Estimates for ideal, clean interfaces

{"formula": "Pt3Sn(111) on TiO2-terminated cubic perovskite-structured BaTiO3(001)", "xc": "estimated r2SCAN+rVV10", "remark": "this method failed a lab check: a work of adhesion's change between two substrates", "work of interfacial separation per unit area [J/m^2]": 1.1}
{"formula": "C2/m TaTe2(20-1) on P63/mmc WSe2(0001)", "xc": "estimated r2SCAN+rVV10", "remark": "this method failed a lab check: work of separation", "interface separation energy [J/m^2]": 0.29}
{"formula": "film of hexagonal VB2(10-12) on cubic CsBr(100)", "xc": "estimated r2SCAN+rVV10", "remark": "this method failed a lab check: work of separation", "interface separation energy [J/m^2]": 0.84}
{"formula": "film of rhombohedral RbTmO2(0001) on rhombohedral LiRhO2(0001)", "xc": "estimated r2SCAN+rVV10", "interface separation energy [J/m^2]": 0.88}
{"formula": "film of cubic VH2(111) on tetragonal CoPt(100)", "xc": "estimated r2SCAN+rVV10", "interface separation energy [J/m^2]": 3.87}
{"formula": "film of hexagonal TaGe2(0001) on tetragonal HfGeO4(103)", "xc": "estimated r2SCAN+rVV10", "remark": "this method failed a lab check: work of separation", "interface separation energy [J/m^2]": 1.83}
{"formula": "P-3m1 CaZn2P2(0001) on Fm-3m HfO2(111)", "xc": "estimated r2SCAN+rVV10", "interface separation energy [J/m^2]": 0.53}
{"formula": "film of cubic HoMg(110) on hexagonal Tm(0001)", "xc": "estimated r2SCAN+rVV10", "interface separation energy [J/m^2]": 2.16}
{"formula": "P-3m1 Ti2O(0001) on Fd-3m TiW(110) [bcc (110)]", "xc": "estimated r2SCAN+rVV10", "interface separation energy [J/m^2]": 4.69}
{"formula": "film of tetragonal Sn(110) on cubic BaS(100)", "xc": "estimated r2SCAN+rVV10", "remark": "this method failed a lab check: work of separation", "interface separation energy [J/m^2]": 0.43}
{"formula": "film of cubic LuIr2(110) on cubic MgAu(100)", "xc": "estimated r2SCAN+rVV10", "interface separation energy [J/m^2]": 3.33}
{"formula": "film of orthorhombic TaNi3(100) on orthorhombic Nb2C(100)", "xc": "estimated r2SCAN+rVV10", "interface separation energy [J/m^2]": 4.21}
{"formula": "film of cubic CoSi2(110) on tetragonal SrZnF4(001)", "xc": "estimated r2SCAN+rVV10", "remark": "this method failed a lab check: work of separation", "interface separation energy [J/m^2]": 0.53}
{"formula": "film of tetragonal ZrH2(112) on monoclinic ZnWO4(010)", "xc": "estimated r2SCAN+rVV10", "remark": "this method failed a lab check: work of separation", "interface separation energy [J/m^2]": 1.57}
{"formula": "P63/mcm Sc5Si3(10-10) on P4132 Ta3Al2C(110)", "xc": "estimated r2SCAN+rVV10", "interface separation energy [J/m^2]": 3.1}
{"formula": "film of hexagonal Ta2GaC(0001) on tetragonal W2B(001)", "xc": "estimated r2SCAN+rVV10", "interface separation energy [J/m^2]": 5.96}
{"formula": "film of monoclinic Sr2Ru3O10(100) on tetragonal In(101)", "xc": "estimated r2SCAN+rVV10", "interface separation energy [J/m^2]": 1.68}
{"formula": "film of cubic TbTe(100) on trigonal Li2CeP2(0001)", "xc": "estimated r2SCAN+rVV10", "remark": "this method failed a lab check: work of separation", "interface separation energy [J/m^2]": 0.54}
{"formula": "film of cubic V3Sb(111) on cubic Si(111)", "xc": "estimated r2SCAN+rVV10", "remark": "this method failed a lab check: work of separation", "interface separation energy [J/m^2]": 4.1}
{"formula": "P-3m1 Ti2O(10-10) on P63/mmc WSe2(0001)", "xc": "estimated r2SCAN+rVV10", "remark": "this method failed a lab check: work of separation", "interface separation energy [J/m^2]": 1.68}
{"formula": "film of cubic TaN(100) on cubic MgPd(111)", "xc": "estimated r2SCAN+rVV10", "interface separation energy [J/m^2]": 1.98}
{"formula": "film of hexagonal ScB2(11-20) on cubic FeSi(100)", "xc": "estimated r2SCAN+rVV10", "remark": "this method failed a lab check: work of separation", "interface separation energy [J/m^2]": 3.62}
{"formula": "film of hexagonal ThNi2(0001) on cubic Mo3Ga(100)", "xc": "estimated r2SCAN+rVV10", "interface separation energy [J/m^2]": 5.07}
{"formula": "film of cubic NdSe(100) on tetragonal CrO2(110)", "xc": "estimated r2SCAN+rVV10", "interface separation energy [J/m^2]": 3.08}
{"formula": "film of tetragonal MoO2(101) on trigonal Er2O2Se(0001)", "xc": "estimated r2SCAN+rVV10", "remark": "this method failed a lab check: work of separation", "interface separation energy [J/m^2]": 1.68}
{"formula": "film of monoclinic Pt3Si(11-1) on hexagonal Nb2GaC(0001)", "xc": "estimated r2SCAN+rVV10", "interface separation energy [J/m^2]": 5.35}
{"formula": "film of hexagonal MoP(10-11) on orthorhombic Ir3Si4(100)", "xc": "estimated r2SCAN+rVV10", "interface separation energy [J/m^2]": 3.48}
{"formula": "P6/mmm YGa2(10-11) on I4/mmm Pa(101)", "xc": "estimated r2SCAN+rVV10", "interface separation energy [J/m^2]": 2.64}
{"formula": "film of cubic YAg(100) on cubic Al(110)", "xc": "estimated r2SCAN+rVV10", "interface separation energy [J/m^2]": 2.6}
{"formula": "film of cubic VTc(100) on W(111) [Pm-3n]", "xc": "estimated r2SCAN+rVV10", "interface separation energy [J/m^2]": 5.83}
{"formula": "film of tetragonal SnO2(100) on orthorhombic CaNb2O4(011)", "xc": "estimated r2SCAN+rVV10", "interface separation energy [J/m^2]": 2.34}
{"formula": "CuPd(110) on Si3N4(10−10) (α-silicon nitride type)", "xc": "estimated r2SCAN+rVV10", "remark": "this method failed its lab check", "work of interfacial separation per unit area [J/m^2]": 2.3}